# Estimates from a network trained on simulations (not simulated directly)

With ML-r2SCAN+rVV10 with HSE06 band edges, we obtain for a Cu (111) coating on Zr-terminated SrZrO3 (010) (orthorhombic perovskite structure) a φBn of 2.06 eV. With ML-r²SCAN, we obtain for In3RhHf4 (space group I4cm) a heat of formation of -0.36 eV/atom. Calculations on La2Rh3SiAs4 (space group P-4m2) with ML-r²SCAN yield an unscreened plasma frequency of 3.47 eV. Calculations on HfLi8O6 (space group R-3) with ML-G0W0 with spin-orbit coupling yield an estimated band gap Eg of 8.10 eV. With ML-r2SCAN+rVV10, we obtain for Pt (111) on a rock-salt WN (100) substrate (remark: this method failed a lab check) an ideal work of separation of 4.02 J m⁻². Calculations on the GaBiO3 (110) surface (space group C2/c) (from the bulk band edges) with ML-HSE yield a valence band maximum below the vacuum level of 6.65 eV. Calculations on the GaCsSCl2 (101) surface (space group Immm) with ML-r²SCAN yield a valence band maximum below the vacuum level of 6.07 eV. With ML-r2SCAN+rVV10, we obtain for Cu5SeS2 (space group I4/mmm) an unscreened plasma frequency of 3.15 eV. With ML-r2SCAN+rVV10 with HSE06 band edges, we obtain for Pca21 ZrO2(100) on P2/c ScNbO4(010) a valence-band offset (ZrO2 minus ScNbO4) of 0.24 eV. Calculations on Cs2ZnTe2 (space group P42/mcm) with ML-r²SCAN yield an effective mass of electrons of 0.47 m0. Calculations on Co3Rb2F8 (space group P6222) with ML-r2SCAN+U yield a heat of formation of -2.55 eV/atom. Calculations on Zn6ZrHf5 (space group Immm) with ML-r²SCAN yield an estimated band gap Eg of 0.00 eV.